# Approximate values from a learned model for known or invented materials (not first-principles results)

[ML-r²SCAN with HSE06 band edges] CdCu₂S₃SeSn in Cm, Ag_Cd, at the allowed chemical potentials that minimize its formation energy (remark: further charges may be stable): energy of defect formation with the Fermi level at the gap centre = 0.40 eV
[ML-r²SCAN+rVV10] HgMg₂Te₃ in Cc, (010)-oriented surface, from the bulk band edges: ionization potential (IP) = 5.84 eV
[ML-HSE06] Ga₂InLi₃O₆ in P-1: predicted electronic band gap = 4.42 eV
[ML-r²SCAN] Al₂O₃/La₂O₃-doped SrO glass (13.9 mol% Al₂O₃ and 7.3 mol% La₂O₃) (remark: a learned potential made the glass): per-atom formation energy = -3.06 eV/atom
[ML-r²SCAN] Au₂CrMn in I-4m2: predicted electronic band gap = 0.00 eV
[ML-r²SCAN on a learned potential's paths] Tl2S in R3m, S migration by the interstitial mechanism, path: the easiest: diffusion barrier = 0.46 eV
[ML-r²SCAN] orthorhombic NiO₄Pr₂ in Cmce, Pr–Ni antisite pair, charge: 0: antisite pair formation energy (nearby sites) = 4.04 eV
[ML-r²SCAN] IrO₆RhSr in I4₁/amd: incompressibility = 103 GPa
[ML-r²SCAN] W in I-43m, dilute limit of Al doping: enthalpy of solution from the pure element = 0.06 eV
[ML-r²SCAN] Ti3Pd5 on BP(110): interfacial energy γ = 1.10 J m⁻²
[ML-r²SCAN] Ru₇Si₄ in R-3m: incompressibility = 266 GPa
[ML-r²SCAN+rVV10] Na (110)/TiO2-terminated SrTiO₃ (001) (cubic perovskite type) stack (remark: this method failed a lab check): W_sep = 1.30 J m⁻²